Estimates, from a fitted model

Columns: ML-estimated direct energy gap [electronvolts]; ML-estimated Debye temperature θ_D [kelvins]; ML-estimated compression modulus [GPa]; ML-estimated band gap [eV]; ML-estimated melting point [kelvins]
In0.1Sn0.9S | 1.3, 220, 33.4, 1.10, 971
Pr0.98Sb0.729P0.081Te1.21 | 0.58, 220, 61, 0.50, 1707
CsNbCu2Se4 (cesium niobium copper selenide) (Ama2, orthorhombic) | 2.1, 180, 22.9, 1.96, 1184
RbGaO2 | 5.2, 340, 74, 4.88, 1670
ZrIrAs (F-43m) | 1.2, 300, 181, 1.15, 2085
Co3Ge9H4BrN10 | 3.0, 390, 67, 2.46, 1097
Ba2Ce2Se5 (barium cerium selenide) | 1.8, 210, 48.3, 2.18, 1821
Er0.5Mn1.5O3 (erbium manganese oxide) | 1.8, 480, 159, 1.37, 1873
WS3 (Pnma) | 1.4, 220, 28.0, 1.57, 1029
Cr3YKAs3S14 | 1.9, 260, 27.8, 1.36, 1066
TbP5 (terbium phosphide) | 1.4, 370, 63, 0.68, 1330
Ge0.06Sn0.94S | 1.3, 220, 33.8, 1.14, 996
C2ClH7N4Se | 4.2, 230, 10.9, 3.93, 413
Be3As2 (beryllium arsenide) | 2.0, 500, 83, 1.33, 1766
Ag2.95Li0.05SbS3 (R3c, rhombohedral) | 1.9, 130, 28.2, 1.95, 755
Eu3H2Ti2O8 (I-43d) | 1.9, 410, 107, 2.12, 1542
BaNaH2CN3 | 4.5, 290, 39.8, 3.81, 976
Cu3OS4 | 1.3, 280, 58, 1.22, 824
CsSnPS4 | 2.8, 170, 14.6, 2.72, 869
RbPSe2 (P21/c) | 2.3, 150, 14.9, 2.07, 719
ScSe3 (scandium selenide) | 1.4, 230, 42.5, 1.00, 1230
Ni0.92Cr0.08WO4 (nickel chromium tungsten oxide) | 2.8, 430, 171, 2.82, 1735
ZnSb2 (zinc antimonide) | 0.9, 230, 44.8, 0.62, 810
IrSi3In3 | 0.9, 300, 97, 0.59, 1105
Sn0.95Sb0.05S2 | 2.6, 230, 29.7, 2.11, 1005
AuCrS4 (gold chromium sulfide) | 1.3, 260, 44.1, 0.85, 1143
H2C5I2ClN | 2.1, 170, 11.0, 2.15, 544
K6Ca4Cr2N12Rh3 | 1.5, 340, 58, 1.04, 1274
KBaF3 (potassium barium fluoride) | 9.9, 280, 40.1, 10.03, 1324
HgGdCuSe3 (mercury gadolinium copper selenide) | 1.5, 180, 52, 1.42, 1238
Ga1.62Fe0.38O3 (gallium iron oxide) | 3.6, 570, 198, 2.93, 1750
Cu2LaP2Se7 | 2.0, 210, 38.0, 1.80, 1032